Machine-learning estimates, not calculations

surrogate r²SCAN+rVV10 run on Fm-3m HoAs(100) on Pm-3m MgAu(110) finished: separation work = 1.2 J m⁻²
surrogate r²SCAN+rVV10 run on tetragonal Co2B(101)/monoclinic NdNbO4(010) interface (remark: this method failed a lab check: work of separation) finished: separation work = 1.3 J m⁻²
surrogate r²SCAN+rVV10 run on rhombohedral LaCuO2(01-12)/hexagonal WS2(0001) interface finished: separation work = 0.5 J m⁻²
surrogate r²SCAN+rVV10 run on BiOCl(001) (matlockite type)–Ir(001) interface (remark: this method failed a lab check: a work of adhesion's change between two substrates) finished: ideal work of separation (W_sep) = 0.6 J m⁻²
surrogate r²SCAN+rVV10 run on cubic Ir(110)/tetragonal TaP(101) interface finished: separation work = 4.9 J m⁻²
surrogate r²SCAN+rVV10 run on rhombohedral Bi4Se3(0001)/cubic FeRh(110) interface finished: separation work = 1.8 J m⁻²
surrogate r²SCAN+rVV10 run on cubic Pb(111)/hexagonal Mg(10-11) interface finished: separation work = 1.3 J m⁻²
surrogate r²SCAN+rVV10 run on La2O3(0001) (A-type sesquioxide type)–Al(001) interface (remark: this method failed a lab check: a work of adhesion's change between two substrates) finished: ideal work of separation (W_sep) = 1.1 J m⁻²
surrogate r²SCAN+rVV10 run on TiSi2(001) (Cmcm)/tetragonal Li2CN2(100) interface (remark: this method failed a lab check: work of separation) finished: separation work = 0.4 J m⁻²
surrogate r²SCAN+rVV10 run on P6/mmm YSi2(11-20) on Fm-3m Na2S(111) (remark: this method failed a lab check: work of separation) finished: separation work = 0.4 J m⁻²
surrogate r²SCAN+rVV10 run on P4/mmm TaRu(101) on F-43m GaSb(100) (remark: this method failed a lab check: work of separation) finished: separation work = 2.4 J m⁻²
surrogate r²SCAN+rVV10 run on In2O3(01−12) (corundum structure)–Re(0001) interface (remark: this method failed a lab check: a work of adhesion's change between two substrates) finished: ideal work of separation (W_sep) = 2.2 J m⁻²